Learned estimates of DFT results for real and hypothetical materials

When a Ni$_\text{Cs}$ center in Cs$_2$I$_6$K$_3$Rb in No. 12 is calculated with ML-hybrid DFT (HSE06) (remark: further charges may be stable), the ε(+/0) − E$_v$ is 1.52 eV.
When a Li$_\text{N}$ center in C$_{18}$H$_{38}$N$_4$O$_7$ in No. 5 is calculated with ML-DD-RSH-CAM (remark: further charges may be stable), the ε(+/0) − E$_v$ is 3.07 eV.
When Pd on Zn's site in Bi6ZnO7(PO4)2 in C2 is calculated with ML-hybrid DFT (HSE06) (remark: further charges may be stable), the ε(+/0) − E$_v$ is 1.41 eV.
We ran ML-r²SCAN with HSE06 band edges on an Al$_\text{Mg}$ center in Ag$_2$MgO$_4$Sn in No. 82 (remark: further charges may be stable) and found that its ε(+/0) − E$_v$ is 1.40 eV.
When a Cl$_\text{O}$ center in t-lanthanum niobate is calculated with ML-hybrid DFT (HSE06) (remark: further charges may be stable), the ε(+/0) − E$_v$ is 4.06 eV.
When a Br$_\text{S}$ center in CdS$_2$ in No. 205 is calculated with ML-hybrid DFT (HSE06) (remark: further charges may be stable), the ε(+/0) − E$_v$ is 0.36 eV.
We ran ML-hybrid DFT (HSE06) on a Co$_\text{Ga}$ center in BaGa$_2$Ge$_2$O$_8$ in No. 14 (remark: further charges may be stable) and found that its ε(+/0) − E$_v$ is 1.11 eV.
We ran ML-r²SCAN with HSE06 band edges on a V$_\text{Br}$ center in BrCK$_3$O$_3$ in No. 167 (remark: further charges may be stable) and found that its ε(+/0) − E$_v$ is 3.80 eV.
We ran ML-hybrid DFT (HSE06) on Na on Cd's site in KCdSb in P4/nmm (remark: further charges may be stable) and found that its ε(+/0) − E$_v$ is 0.01 eV.
We ran ML-r²SCAN with HSE06 band edges on interstitial O in CaZrO3 in Pnma (remark: further charges may be stable) and found that its ε(+/0) − E$_v$ is 1.00 eV.
We ran ML-hybrid DFT (HSE06) on a Cl$_\text{O}$ center in Bi$_2$NaNbO$_6$ in No. 205 (remark: further charges may be stable) and found that its ε(+/0) − E$_v$ is 3.46 eV.
We ran ML-hybrid DFT (HSE06) on an Al$_\text{Sn}$ center in P$_4$SiSnZn$_2$ in No. 82 (remark: further charges may be stable) and found that its ε(+/0) − E$_v$ is 0.01 eV.
When a F$_\text{O}$ center in orthorhombic silver aluminate is calculated with ML-r²SCAN with HSE06 band edges (remark: further charges may be stable), the ε(+/0) − E$_v$ is 2.35 eV.
When a V$_\text{Pd}$ center in PdSe$_2$Th in No. 156 is calculated with ML-r²SCAN+rVV10 with HSE06 band edges (remark: further charges may be stable), the ε(+/0) − E$_v$ is 0.16 eV.
When a Cl$_\text{O}$ center in nickel dioxide in No. 164 is calculated with ML-hybrid DFT (HSE06) (remark: further charges may be stable), the ε(+/0) − E$_v$ is 1.34 eV.
When a Sn$_\text{In}$ center in AgInMg$_2$Te$_4$ in No. 121 is calculated with ML-hybrid DFT (HSE06) (remark: further charges may be stable), the ε(+/0) − E$_v$ is 1.31 eV.